* ScAl3(100) on BaSnO3(100): ML-r2SCAN+rVV10 with HSE06 band edges (remark: this method failed a lab check) n-type barrier height -0.74 eV
* La-Ga compound LaGa in Pm-3m, (211) surface: ML-r²SCAN work function 2.92 eV
* CaSnO3 in R-3, Cl on O's site, in the growth that favours it most: ML-r2SCAN with HSE06 band edges (remark: further charges may be stable) defect formation energy E^f for a mid-gap Fermi level 1.11 eV
* Nb4N5 on GaN(0001): ML-r2SCAN with HSE06 band edges (remark: this method failed a lab check) n-type barrier height 0.86 eV
* Rb4BaU3O12 in Im-3m, neutral O vacancy, O-rich: ML-r²SCAN formation energy 4.34 eV
* GeTe7Se8O32 in P1, Se–Te antisite pair, charge: 0: ML-r²SCAN antisite pair formation energy (nearby sites) 0.26 eV
* NbAg2SnHPbBr12 in R-3: ML-r2SCAN+rVV10 (remark: without LO-TO splitting) highest optical phonon frequency at Γ 839 cm⁻¹
* Ca-Cu-In compound Ca4CuIn3 in P4/mmm: ML-r²SCAN E_f -0.41 eV/atom
* NbB2/ZnS(110) interface: ML-r²SCAN energy per unit interface area 0.99 J/m^2
* La-Fe-Co compound LaFeCo4 in P-6m2, migration of the Co vacancy, path: the easiest: ML-r2SCAN on a learned potential's paths migration barrier Em 0.92 eV
* NiMn/a-HfO2: ML-r²SCAN (remark: a learned potential made the glass; this method failed a lab check) effective work function 4.17 eV
* AuMo/a-HfSiO4: ML-r²SCAN (remark: a learned potential made the glass; this method failed a lab check) effective work function 4.57 eV
* film of Ba3V2O8(01-12) on Ag2SiO3(001): ML-r2SCAN+rVV10 (remark: this method failed a lab check) ideal work of separation (W_sep) 1.23 J/m^2
* film of CuAl(11-2) on Mg2NF(001): ML-r2SCAN+rVV10 (remark: this method failed a lab check) ideal work of separation (W_sep) 1.35 J/m^2
* Ag2MgSiS4 in I-4, Mg_{Ag} defect: ML-HSE (remark: further charges may be stable) transition level ε(0/−) measured from the VBM 3.13 eV
* sodium strontium chromium sulfide (NaSrCr4S8) in C2/m: ML-r²SCAN ρ(300 K) 180 μΩ cm